ML estimates for real and hypothetical materials:

When amorphous Sb12Ge21Si6Se61 is calculated with ML-r2SCAN+D3 (remark: a learned potential made the glass), the estimated E<sub>g</sub> (without band tails) is 1.7 eV.
We ran ML-hybrid DFT (HSE06) on melt-quenched amorphous Si<sub>0.73</sub>Mg<sub>0.27</sub>O<sub>1.05</sub>N<sub>0.45</sub> (remark: a learned potential made the glass) and found that its estimated E<sub>g</sub> including tail states is 4.4 eV.
We ran ML-hybrid DFT (HSE06) on melt-quenched amorphous Si<sub>0.51</sub>Sr<sub>0.45</sub>Y<sub>0.04</sub>O<sub>0.98</sub>N<sub>0.36</sub> (remark: a learned potential made the glass) and found that its estimated E<sub>g</sub> including tail states is 3.9 eV.
We ran ML-hybrid DFT (HSE06) on melt-quenched amorphous SiO<sub>2</sub>–Sc<sub>2</sub>O<sub>3</sub> (93.6 mol% SiO<sub>2</sub>, 6.4 mol% Sc<sub>2</sub>O<sub>3</sub>) (remark: a learned potential made the glass) and found that its estimated E<sub>g</sub> including tail states is 6.0 eV.
We ran ML-DFT (r2SCAN) on melt-quenched amorphous Si<sub>0.81</sub>Mg<sub>0.13</sub>Sc<sub>0.06</sub>O<sub>1.65</sub>N<sub>0.12</sub> (remark: a learned potential made the glass) and found that its estimated E<sub>g</sub> including tail states is 3.9 eV.
We ran ML-hybrid DFT (HSE06) on melt-quenched amorphous Y<sub>0.61</sub>Si<sub>0.39</sub>O<sub>0.85</sub>N<sub>0.57</sub> (remark: a learned potential made the glass) and found that its estimated E<sub>g</sub> including tail states is 4.0 eV.
We ran ML-DFT (r2SCAN) on melt-quenched amorphous Si<sub>0.83</sub>Al<sub>0.13</sub>Sr<sub>0.04</sub>O<sub>1.62</sub>N<sub>0.18</sub> (remark: a learned potential made the glass) and found that its estimated E<sub>g</sub> including tail states is 4.1 eV.
We ran ML-r2SCAN+D3 on melt-quenched amorphous Si<sub>5</sub>As<sub>24</sub>Sb<sub>19</sub>Te<sub>4</sub>S<sub>48</sub> (at.%) (remark: a learned potential made the glass) and found that its estimated E<sub>g</sub> (without band tails) is 1.8 eV.
When melt-quenched amorphous As<sub>37</sub>Te<sub>16</sub>Se<sub>47</sub> (at.%) is calculated with ML-r2SCAN+D3 (remark: a learned potential made the glass), the estimated E<sub>g</sub> (without band tails) is 1.4 eV.
When melt-quenched amorphous Si<sub>0.87</sub>Ti<sub>0.13</sub>O<sub>1.08</sub>N<sub>0.61</sub> is calculated with ML-DFT (r2SCAN) (remark: a learned potential made the glass), the estimated E<sub>g</sub> including tail states is 2.0 eV.
When amorphous Al45Sb28La27 oxide is calculated with ML-hybrid DFT (HSE06) (remark: a learned potential made the glass), the estimated E<sub>g</sub> including tail states is 4.6 eV.
When melt-quenched amorphous Si<sub>0.78</sub>Al<sub>0.12</sub>Y<sub>0.1</sub>O<sub>1.67</sub>N<sub>0.15</sub> is calculated with ML-hybrid DFT (HSE06) (remark: a learned potential made the glass), the estimated E<sub>g</sub> including tail states is 5.2 eV.
When melt-quenched amorphous Ga<sub>42</sub>Sb<sub>15</sub>Te<sub>33</sub>Se<sub>10</sub> (at.%) is calculated with ML-hybrid DFT (HSE06) (remark: a learned potential made the glass), the estimated E<sub>g</sub> (without band tails) is 1.7 eV.
When amorphous S59Ta41 oxide is calculated with ML-hybrid DFT (HSE06) (remark: a learned potential made the glass), the estimated E<sub>g</sub> including tail states is 4.5 eV.
We ran ML-DFT (r2SCAN) on amorphous Si47La34Y13Ti6 oxide (remark: a learned potential made the glass) and found that its estimated E<sub>g</sub> including tail states is 3.8 eV.
We ran ML-DFT (r2SCAN) on melt-quenched amorphous Si<sub>0.81</sub>Mg<sub>0.19</sub>O<sub>1.06</sub>N<sub>0.5</sub> (remark: a learned potential made the glass) and found that its estimated E<sub>g</sub> including tail states is 3.5 eV.
When melt-quenched amorphous La<sub>0.63</sub>Ta<sub>0.37</sub>O<sub>0.95</sub>N<sub>0.61</sub> is calculated with ML-hybrid DFT (HSE06) (remark: a learned potential made the glass), the estimated E<sub>g</sub> including tail states is 3.6 eV.
When melt-quenched amorphous La<sub>2</sub>O<sub>3</sub>–SiO<sub>2</sub>–Ta<sub>2</sub>O<sub>5</sub>–Al<sub>2</sub>O<sub>3</sub> (30.1 mol% La<sub>2</sub>O<sub>3</sub>, 49.6 mol% SiO<sub>2</sub>, 15 mol% Ta<sub>2</sub>O<sub>5</sub>, 5.3 mol% Al<sub>2</sub>O<sub>3</sub>) is calculated with ML-DFT (r2SCAN) (remark: a learned potential made the glass), the estimated E<sub>g</sub> including tail states is 4.3 eV.
When amorphous Si31Ti26Mg23Al20 oxide is calculated with ML-DFT (r2SCAN) (remark: a learned potential made the glass), the estimated E<sub>g</sub> including tail states is 3.2 eV.
When melt-quenched amorphous Ga<sub>7</sub>Ge<sub>16</sub>As<sub>31</sub>Te<sub>46</sub> (at.%) is calculated with ML-hybrid DFT (HSE06) (remark: a learned potential made the glass), the estimated E<sub>g</sub> (without band tails) is 1.4 eV.
We ran ML-hybrid DFT (HSE06) on melt-quenched amorphous Si<sub>12</sub>Sb<sub>34</sub>Se<sub>48</sub>S<sub>6</sub> (at.%) (remark: a learned potential made the glass) and found that its estimated E<sub>g</sub> (without band tails) is 2.0 eV.
We ran ML-DFT (r2SCAN) on melt-quenched amorphous SiO<sub>2</sub>–Lu<sub>2</sub>O<sub>3</sub> (87 mol% SiO<sub>2</sub>, 13 mol% Lu<sub>2</sub>O<sub>3</sub>) (remark: a learned potential made the glass) and found that its estimated E<sub>g</sub> including tail states is 4.6 eV.
We ran ML-DFT (r2SCAN) on melt-quenched amorphous Si<sub>0.51</sub>Sr<sub>0.23</sub>Sc<sub>0.2</sub>Ti<sub>0.06</sub>O<sub>1.52</sub>N<sub>0.1</sub> (remark: a learned potential made the glass) and found that its estimated E<sub>g</sub> including tail states is 3.3 eV.
When amorphous Ta54As46 oxynitride with 24% N is calculated with ML-DFT (r2SCAN) (remark: a learned potential made the glass), the estimated E<sub>g</sub> including tail states is 2.5 eV.